Output of a DFT surrogate for known or invented materials

Al(110)/monolayer WSSe (Se side down) contact by ML-r²SCAN+rVV10 → unrelaxed work of adhesion 0.48 J/m²
Mo(110)/monolayer PbI₂ contact by ML-r²SCAN+rVV10 → unrelaxed work of adhesion 2.13 J/m²
PtTe₂/monolayer GaSe contact by ML-r²SCAN+rVV10 → unrelaxed work of adhesion 0.24 J/m²
monolayer GaS on Pb(100) by ML-r²SCAN+rVV10 → unrelaxed work of adhesion 0.25 J/m²
TaS₂/monolayer GaSe contact by ML-r²SCAN+rVV10 → unrelaxed work of adhesion 0.26 J/m²
Fe(100)/monolayer WSi₂N₄ contact by ML-r²SCAN+rVV10 → unrelaxed work of adhesion 0.44 J/m²
Pb(100)/monolayer SnS₂ contact by ML-r²SCAN+rVV10 → unrelaxed work of adhesion 0.46 J/m²
Ta₂Se/monolayer h-BN contact by ML-r²SCAN+rVV10 → unrelaxed work of adhesion 0.30 J/m²
Y(101̄0)/monolayer GaSe contact by ML-r²SCAN+rVV10 → unrelaxed work of adhesion 5.49 J/m²
ZrN(100)/monolayer MoTe₂ contact by ML-r²SCAN+rVV10 → unrelaxed work of adhesion 1.23 J/m²
monolayer SnO on VTe2 by ML-r²SCAN+rVV10 → unrelaxed work of adhesion 0.23 J/m²
VSe₂/monolayer SnSe contact by ML-r²SCAN+rVV10 → unrelaxed work of adhesion 0.40 J/m²